tetragonal FrSr2Ta3O10 (P4/mmm, #123) | ML-r²SCAN | CBM effective mass: 0.45 m0
trigonal Eu2(CN2)F2 (P-3m1, #164) | ML-r²SCAN | CBM effective mass: 0.80 m0
triclinic C4H6N8O8 (P-1, #2) | ML-r2SCAN+rVV10 | CBM effective mass: 12.0 m0
orthorhombic NiBi2O3Cl2 (Pnma, #62) | ML-r2SCAN+rVV10 | CBM effective mass: 1.05 m0
Hf2N2Te (P21/m) | ML-r2SCAN+rVV10 | CBM effective mass: 0.76 m0
tetragonal MnZrSnO6 (P42nm, #102) | ML-r2SCAN+U | CBM effective mass: 1.27 m0
rhombohedral MgAlSbTe (R3m, #160) | ML-r2SCAN+rVV10 | CBM effective mass: 0.31 m0
monoclinic ZnAl2ZrN4 (Pc, #7) | ML-r2SCAN, without spin-orbit coupling, over all directions | CBM effective mass: 0.96 m0
monoclinic KAgBeCl4 (P21/m, #11) | ML-r2SCAN+rVV10 | CBM effective mass: 0.48 m0
triclinic AuC4NH3I (P-1, #2) | ML-r2SCAN+rVV10 | CBM effective mass: 2.02 m0
cubic Mn4Al6O12Po (Pa-3, #205) | ML-r²SCAN | CBM effective mass: 0.42 m0
monoclinic RbNa2SbS4 (P21, #4) | ML-r2SCAN+rVV10 | CBM effective mass: 1.00 m0
Cu2NiTeO6 (Ibca) | ML-r2SCAN+U | CBM effective mass: 6.4 m0
Cs2RbNpO5 (Immm) | ML-r²SCAN | CBM effective mass: 23.6 m0
tetragonal Zn2Ga2O5 (I4/mmm, #139) | ML-r²SCAN | CBM effective mass: 0.259 m0
triclinic CuInI2Cl2 (P1, #1) | ML-r2SCAN+rVV10 | CBM effective mass: 0.51 m0
K2CdCr2O8·2H2O (P-1) | ML-r²SCAN | CBM effective mass: 6.5 m0
LaAlAs2 (P21/c) | ML-r2SCAN+rVV10 | CBM effective mass: 0.56 m0
rhombohedral KNaF2 (R-3m, #166) | ML-r2SCAN+rVV10 | CBM effective mass: 0.55 m0
triclinic RuHCl6 (P-1, #2) | ML-r2SCAN+rVV10 | CBM effective mass: 7.5 m0
tetragonal HgHfI2 (I-42d, #122) | ML-r2SCAN+rVV10 | CBM effective mass: 0.95 m0
orthorhombic GeBrF (Pna21, #33) | ML-r²SCAN | CBM effective mass: 0.86 m0
triclinic SrBi2La4O10 (P-1, #2) | ML-r²SCAN | CBM effective mass: 1.70 m0
V7SiAs7O37 (I-42m) | ML-r²SCAN | CBM effective mass: 6.7 m0